Estimates, from a fitted model

Columns: ML-estimated band gap energy [eV]; ML-estimated formation energy [eV/atom]; ML-estimated shear modulus [GPa]
trigonal samarium trihydride, 2.47, -0.61, 47
K2Al12S19 (R-3), 3.44, -1.42, 22
RbAl3O5, 6.73, -3.22, 51
K0.2Rb0.8TaP2O8, 4.51, -2.72, 29
Er(AuS2)3, 1.32, -0.58, 18
InP0.3Sb0.7 (F-43m), 0.29, -0.20, 25
potassium thioantimonite (C2/m), 2.80, -1.14, 9
Ti3Co10O16, 2.12, -1.91, 64
Sr3FeSe4Cl, 1.28, -1.82, 20
Cd0.3Cl4Ni0.7Sr, 3.45, -1.91, 13
YbCd4Al3O10, 3.50, -2.55, 57
Ge0.52Sn0.48O2, 3.99, -1.96, 110
K7GaSb12S23, 1.91, -0.66, 11
InGeAsSe, 0.81, -0.34, 19
MoV2O7, 1.54, -2.25, 35
Ba2Dy4Sc2S11, 2.07, -2.34, 36
K2BaV4O12, 2.76, -2.56, 19
Ag1.48Li0.52CrO4, 1.85, -1.32, 17
SrMg0.7Zn0.3BiF, 0.82, -1.93, 26
CaSb0.08Ta1.92Bi2O9, 4.07, -2.54, 61
Na0.6K0.4Ag2PS4, 2.87, -0.57, 15
Nd1.97Ce0.03O3 (Im-3m), 4.88, -3.74, 52
InO6SbCa2, 4.03, -2.53, 77
CsRb2SbCl6, 3.24, -1.73, 6.5